Learned estimates of DFT results (not first-principles results).

compound; symmetry; method; predicted band gap [eV]
triclinic C₂₃H₁₄Br₂O; P1̄, No. 2; ML-rev-vdW-DF2; 1.87